Predictions of a model fitted to DFT for real and hypothetical materials (not first-principles results).

C₉Rb (Cmme) was studied in ML-r2SCAN, where its formation energy equals -0.01 eV atom⁻¹.